Machine-learning estimates, not calculations

We ran ML-predicted r2SCAN+rVV10 on Pnma FeB(210) on Pbca PdSe2(001) (remark: this method failed a lab check: work of separation) and found that its ideal work of separation (W_sep) is 1.15 J/m^2.
When a Zr2InN (0001) [P6_3/mmc]/Al2O3 (100) [C2/m] junction is calculated with ML-predicted r2SCAN+rVV10 (remark: this method failed a lab check: work of separation), the ideal work of separation (W_sep) is 1.37 J/m^2.
We ran ML-predicted r2SCAN+rVV10 on P63/mmc TiSe(10-10) on Fm-3m ThN(111) and found that its ideal work of separation (W_sep) is 2.05 J/m^2.
We ran ML-predicted r2SCAN+rVV10 on a Ru (10-10) [P6_3/mmc]/In6WO12 (11-20) [R-3] junction (remark: this method failed a lab check: work of separation) and found that its ideal work of separation (W_sep) is 1.8 J/m^2.
We ran ML-predicted r2SCAN+rVV10 on Pt (111) deposited on WSi-ended W5Si3 (110) (remark: this method has passed no lab check, and failed one on pairs that react) and found that its separation work is 5.15 J/m^2.
We ran ML-predicted r2SCAN+rVV10 on a ZrAl3 (001) [I4/mmm]/Cr5B3 (112) [I4/mcm] junction and found that its ideal work of separation (W_sep) is 3.95 J/m^2.
We ran ML-predicted r2SCAN+rVV10 on an AlSb (110) [F-43m]/C (110) [Fd-3m] junction and found that its ideal work of separation (W_sep) is 2.99 J/m^2.
When a NbRh3 (100) [Pm-3m]/Tc (10-10) [P6_3/mmc] junction is calculated with ML-predicted r2SCAN+rVV10, the ideal work of separation (W_sep) is 5.33 J/m^2.